{"compound": "Cu2GeO4", "space_group": "I41/amd, no. 141", "system": "temperature: 300 K", "method": "ML-DFT (r2SCAN)", "tunnelling percent of conductivity": 2}
{"compound": "MgNiRhSbAs", "space_group": "P4/nmm", "method": "ML-DFT (r2SCAN)", "least unscreened plasma energy over polarisations [eV]": 3.3}